Machine-learning estimates, not calculations

ML-predicted HSE run on sapphire (Al₂O₃), (Hᵢ + Fe_Al) complex finished: binding energy E_b (E_F at the VBM, energy released on pairing) = -0.78 eV
ML-HSE run on 4H-SiC in P6₃mc, interstitial K atom neighboring Si-site vanadium finished: binding energy E_b ((vanadium_Si-Kᵢ)[+1] formed from vanadium_Si[0] + Kᵢ[+1], energy released on pairing) = 0.45 eV
estimated HSE run on monoclinic HfO2 in P21/c, P on O's site next to interstitial N (remark: shallow levels aren't counted) finished: (-2/0) transition level below the conduction band = 2.26 eV